## ZnCdSe (Zn content 43.75%)/In0.375Al0.625As0.6875Sb0.3125 heterojunction, pseudomorphic on GaSb(001)
ML-HSE06 + SOC results
remark: this method failed a lab check
barrier height for electrons going from Zn0.4375Cd0.5625Se to In0.375Al0.625As0.6875Sb0.3125: 0.5 eV

## InAsP (P content 81.25%)/InAsP (P content 31.25%) heterojunction, pseudomorphic on AlP0.5Sb0.5(110)
ML-HSE06 + SOC results
remark: this method failed a lab check
barrier height for electrons going from InAs0.1875P0.8125 to InAs0.6875P0.3125: -0.2 eV

## InAlP (In content 68.75%)/AlAsP (P content 50%) heterojunction, pseudomorphic on GaAs(001)
ML-HSE06 + SOC results
remark: this method failed a lab check
barrier height for electrons going from In0.6875Al0.3125P to AlAs0.5P0.5: -0.4 eV

## In0.1875Al0.75Ga0.0625N/Al0.5Ga0.5N on GaN(0001)
ML-HSE06 + SOC results
remark: this method failed a lab check
barrier height for electrons going from In0.1875Al0.75Ga0.0625N to Al0.5Ga0.5N: 0.3 eV

## MgSSe (Se content 62.5%)/InAlAs (In content 62.5%) heterojunction, pseudomorphic on GaAs0.3125Sb0.6875(110)
ML-HSE06 + SOC results
remark: this method failed a lab check
barrier height for electrons going from MgS0.375Se0.625 to In0.625Al0.375As: -0.6 eV

## AlGaSb (Al content 18.75%)/InAlAs (In content 25%) heterojunction, pseudomorphic on InP(001)
ML-HSE06 + SOC results
remark: this method failed a lab check
barrier height for electrons going from Al0.1875Ga0.8125Sb to In0.25Al0.75As: -0.1 eV

## Al0.3125Ga0.6875As0.625P0.375/Al0.375Ga0.625As0.1875P0.8125 heterojunction, pseudomorphic on GaP(001)
ML-HSE06 + SOC results
remark: this method failed a lab check
barrier height for electrons going from Al0.3125Ga0.6875As0.625P0.375 to Al0.375Ga0.625As0.1875P0.8125: -0.1 eV

## InGaAs (In content 93.75%)/AlAsSb (Sb content 87.5%) heterojunction, pseudomorphic on InAs(001)
ML-HSE06 + SOC results
remark: this method failed a lab check
barrier height for electrons going from In0.9375Ga0.0625As to AlAs0.125Sb0.875: 1.3 eV

## InGaAs (In content 81.25%)/Hg0.0625Zn0.8125Cd0.125Te heterojunction, pseudomorphic on InP(001)
ML-HSE06 + SOC results
remark: this method failed a lab check
barrier height for electrons going from In0.8125Ga0.1875As to Hg0.0625Zn0.8125Cd0.125Te: 1.3 eV

## In0.125Al0.375Ga0.5As/In0.6875Al0.25Ga0.0625As heterojunction, pseudomorphic on InP(001)
ML-HSE06 + SOC results
remark: this method failed a lab check
barrier height for electrons going from In0.125Al0.375Ga0.5As to In0.6875Al0.25Ga0.0625As: -0.3 eV

## In0.0625Ga0.9375As0.8125P0.1875/InP heterojunction, pseudomorphic on In0.423Ga0.577As(110)
ML-HSE06 + SOC results
remark: this method failed a lab check
barrier height for electrons going from In0.0625Ga0.9375As0.8125P0.1875 to InP: 0.2 eV

## InAlAs (In content 31.25%)/In0.875Ga0.125As0.6875P0.3125 heterojunction, pseudomorphic on InP(001)
ML-HSE06 + SOC results
remark: this method failed a lab check
barrier height for electrons going from In0.3125Al0.6875As to In0.875Ga0.125As0.6875P0.3125: -0.8 eV